orthorhombic zirconium monogermanide (110)/orthorhombic palladium disulfide (001) interface by ML-r²SCAN+rVV10 with HSE06 band edges (remark: this method failed a lab check) -> φ_Bn 0.35 eV
Sc3AlN4 [Pmn21], at 300 K by ML-DFT (r2SCAN) -> lattice thermal conductivity κ_pure of isotopically pure material 33 W m-1 K-1
Nb6Al2NiPdRh [Cm] by ML-DFT (r2SCAN) -> formation enthalpy -0.34 eV per atom
Sc2BSe [P63/mmc] by ML-r²SCAN+rVV10 -> bulk modulus K 102 GPa
amorphous Fe61B29Cr5Si5 by ML-DFT (r2SCAN) (remark: a learned potential made the glass) -> energy of formation ΔE_f -0.02 eV per atom
amorphous B84Si16 oxide by ML-r²SCAN+rVV10 (remark: a learned potential made the glass) -> Young's modulus 31.6 GPa
W3Nb gate electrode on a-HfO2 by ML-DFT (r2SCAN) (remark: a learned potential made the glass; this method failed a lab check) -> effective workfunction Φ_eff 3.80 eV
Bi6Te2Se6O [R3m] by ML-r²SCAN and r²SCAN+rVV10 -> optical dielectric constant 15.8
Ba3MnB8 [P6/mmm] by ML-r²SCAN, quasi-harmonic to first order -> average linear CTE at room temperature (r2SCAN) 10.3 ppm/°C
TiNbSi4 [F222], (013) surface by ML-r²SCAN+rVV10 -> surface formation energy 2.24 J/m²
nickel monoaluminide (110) bonded to zinc fluoride (110) by ML-r²SCAN+rVV10 with HSE06 band edges -> φ_Bn 1.21 eV
Sc2Ir3PdRh6 [Cccm] by ML-DFT (r2SCAN) -> intraband plasma frequency 4.63 eV
amorphous Ti81Pd13Ca6 by ML-DFT (r2SCAN) (remark: a learned potential made the glass) -> energy of formation ΔE_f -0.03 eV per atom
HfPd gate electrode on a-ZrO2 by ML-DFT (r2SCAN) (remark: a learned potential made the glass; this method failed a lab check) -> effective workfunction Φ_eff 3.75 eV
Fe13O7 [P-1], (001) surface by ML-r²SCAN+U+rVV10 -> valence band maximum below the vacuum level 4.85 eV
amorphous Ta0.65Ge0.35O2.33 by ML-r²SCAN with HSE06's shift (remark: a learned potential made the glass; this method failed a lab check) -> predicted optical gap E_opt from Tauc extrapolation 4.91 eV